# A fitted model's guesses for possibly hypothetical materials (not first-principles results)

a-(Ge0.8Ti0.2)O2 by ML-r2SCAN (remark: a learned potential made the glass) -> static dielectric constant 7.1
a-Te-Sb-Se-Ti (27 at.% Sb, 20 at.% Se and 16 at.% Ti, balance Te) by ML-r2SCAN (remark: a learned potential made the glass) -> static dielectric constant 33